Rough figures, taken from calculations and perturbed at random

approximate HSE06 hybrid DFT run on sapphire (Al2O3), zirconium–silicon complex (Zr_Al–Si_Al) finished: E(2−/0) - E_VBM = 7.57 eV
approximate r2SCAN meta-GGA run on BN [F-43m, #216], Hf_i migration, zinc-blende, q=+2 finished: barrier to long-range migration in three dimensions = 3.51 eV
approximate HSE06 hybrid DFT run on hafnium oxide (HfO2) [Pca2_1, #29], scandium–nitrogen complex (Sc_Hf–N_O) (remark: the host may rearrange around N_O–Sc_Hf(+4); N_O–Sc_Hf(+4) may not be converged) finished: E(3+/4+) - E_VBM = 0.62 eV
approximate r2SCAN meta-GGA run on SiC [P6_3mc, #186], vacancy-assisted diffusion of substitutional sulfur on silicon sites, 4H, q=-2 finished: (0 0 1) in-plane migration barrier = 4.49 eV
approximate HSE06 hybrid DFT run on bixbyite In2O3, hydrogen–fluorine complex (H_i–F_i) (remark: F_i can rearrange into a lower defect) finished: E_bind (neutral pair from neutral constituents, energy cost of separating the pair) = 2.24 eV
approximate HSE06 hybrid DFT run on monoclinic ZrO2 [P21/c], Sc on Zr's site next to a vacancy of O finished: E_bind ((Sc_Zr-v_O)[+] from Sc_Zr[−] + v_O[2+], energy cost of separating the pair) = 0.83 eV
approximate HSE06 hybrid DFT run on alpha-SnO [P4/nmm], Ga on Sn's site next to Ga on Sn's site finished: E_bind ((Ga_Sn-Ga_Sn)[2−] from Ga_Sn[−] + Ga_Sn[−], energy cost of separating the pair) = -0.08 eV
approximate HSE06 hybrid DFT run on copper oxide (Cu2O) [Pn-3m, #224], Ni_i migration, cuprite, q=0 (remark: At the highest saddle the closed shell isn't the lowest electronic state) finished: barrier to long-range migration in three dimensions = 1.1 eV
approximate HSE06 hybrid DFT run on MgO [Fm-3m], Li on Mg's site next to a vacancy of Mg finished: E_bind ((Li_Mg-v_Mg)[0] from Li_Mg[0] + v_Mg[0], energy cost of separating the pair) = 1.4 eV
approximate HSE06 hybrid DFT run on ordered Hf0.5Zr0.5O2 [Pc, #7], tungsten–carbon complex (W_Hf–C_O), an ordered alloy finished: E_CBM - E(−/0) = 0.96 eV
approximate HSE06 hybrid DFT run on monoclinic Ga2O3, titanium–sulfur complex (Ti_Ga–S_O) finished: E(0/+) - E_VBM = 3.05 eV
approximate HSE06 hybrid DFT run on cubic Sc2O3 [Ia-3, #206], nitrogen–magnesium complex (N_O–Mg_Sc) finished: E_bind ((Mg_Sc-N_O)[−] from Mg_Sc[−] + N_O[0], energy cost of separating the pair) = 0.07 eV
approximate HSE06 hybrid DFT run on wurtzite AlN, vacancy–oxygen complex (v_N–O_N) finished: E_bind (Fermi energy at mid-gap, energy cost of separating the pair) = -0.65 eV
approximate HSE06 hybrid DFT run on BAs [F-43m, #216], interstitial vanadium diffusion, zinc-blende, q=0, unpaired electrons: 1 (remark: If the spin changes on the way, to 3 unpaired electrons, the barrier in r2SCAN could be as low as 2.75 eV; If the spin changes on the way, to 3 unpaired electrons, the barrier in HSE06 could be as low as 2.60 eV) finished: barrier to long-range migration in three dimensions = 3.1 eV
approximate HSE06 hybrid DFT run on rutile SnO2, nitrogen–aluminum complex (N_O–Al_Sn) (remark: Al_Sn–N_O(+3) has rearranged away from the named sites) finished: E(3+/4+) - E_VBM = 1.08 eV
approximate HSE06 hybrid DFT run on cubic Y2O3 [Ia-3], F on O's site next to a vacancy of Y finished: E_bind (neutral pair from neutral constituents, energy cost of separating the pair) = 4.22 eV